Approximate values from a learned model for known or invented materials (not first-principles results):

Q: What does ML-r2SCAN give for Ni5Pd3 (P4/mmm)?
A: The elastic constant C13 is 164 GPa.

Q: What does ML-r2SCAN give for NbCu2Mo (Pbca)?
A: The elastic constant C13 is 144 GPa.

Task: estimate the ML-r2SCAN result for Y4OTe3 (I4/mmm).
Answer: elastic constant C13 42 GPa

Task: estimate the ML-r2SCAN result for BeTaO3 (P1).
Answer: elastic constant C13 134 GPa

Task: estimate the ML-r²SCAN+rVV10 result for La10Pu6AmI3Br2 (P1).
Answer: elastic constant C13 22 GPa

Q: What does ML-r2SCAN give for V2CoIr (Amm2)?
A: The elastic constant C13 is 161 GPa.

Q: What does ML-r²SCAN+rVV10 give for BaHI (P4/nmm)?
A: The elastic constant C13 is 19 GPa.

Q: What does ML-r2SCAN give for Ag2PdP2O7 (C2/c)?
A: The elastic constant C13 is 54 GPa.

Q: What does ML-r2SCAN give for CeCuSi (P63/mmc)?
A: The elastic constant C13 is 54 GPa.

Q: What does ML-r2SCAN give for ZrVGa2Co2Ru2 (P2/m)?
A: The elastic constant C13 is 138 GPa.

Q: What does ML-r2SCAN give for Fe3Zr3ZnSb2 (P-62m)?
A: The elastic constant C13 is 86 GPa.

Task: estimate the ML-r²SCAN+rVV10 result for Ge15TiO17 (I-4).
Answer: elastic constant C13 17 GPa

Q: What does ML-r2SCAN give for Al2IrPdCu2Si2 (P-4m2)?
A: The elastic constant C13 is 161 GPa.

Task: estimate the ML-r2SCAN result for Sc3NiRh2 (P4/mmm).
Answer: elastic constant C13 105 GPa

Q: What does ML-r²SCAN+U give for Cr2Sn4O11 (P-1)?
A: The elastic constant C13 is 146 GPa.

Q: What does ML-r2SCAN give for Co3GaAl2 (P4/mmm)?
A: The elastic constant C13 is 121 GPa.

Q: What does ML-r²SCAN+rVV10 give for ordered Y2Te2.5S0.5 (C2/m)?
A: The elastic constant C13 is 23 GPa.

Q: What does ML-r2SCAN give for Ba6AgLa (R-3)?
A: The elastic constant C13 is 4 GPa.

Task: estimate the ML-r2SCAN result for Zr9Tl6Ga14C8 (P-1).
Answer: elastic constant C13 49 GPa

Task: estimate the ML-r2SCAN result for Y3Mg3PtGa2 (P-62m).
Answer: elastic constant C13 59 GPa

Task: estimate the ML-r2SCAN result for MnReN2 (P6_3/mmc).
Answer: elastic constant C13 120 GPa

Task: estimate the ML-r²SCAN+rVV10 result for (C6H10B2)Cl2 (P-1).
Answer: elastic constant C13 8 GPa

Q: What does ML-r2SCAN give for Ta4Ti2ZnFe27Tc2 (P3m1)?
A: The elastic constant C13 is 106 GPa.

Q: What does ML-r2SCAN give for VSi2Ti (R3m)?
A: The elastic constant C13 is 94 GPa.

Q: What does ML-r2SCAN give for ordered Sr0.5Ca0.5Ni5 (Pmmm)?
A: The elastic constant C13 is 83 GPa.

Task: estimate the ML-r2SCAN result for Sr3CaSb6Te4RuO9 (P2_1/c).
Answer: elastic constant C13 26 GPa

Task: estimate the ML-r2SCAN result for Ca2Nd2Ga4IrRh (P2/c).
Answer: elastic constant C13 50 GPa

Q: What does ML-r2SCAN give for ReCoRh (Pnma)?
A: The elastic constant C13 is 183 GPa.

Q: What does ML-r2SCAN give for Sm3CuSnS7 (P63)?
A: The elastic constant C13 is 50 GPa.

Task: estimate the ML-r²SCAN+U result for Zr4V2O9 (Cc).
Answer: elastic constant C13 128 GPa

Task: estimate the ML-r²SCAN+U result for NiMnSrF6 (P-31c).
Answer: elastic constant C13 62 GPa

Q: What does ML-r2SCAN give for Sr2Ni3GaGe4 (P-4m2)?
A: The elastic constant C13 is 70 GPa.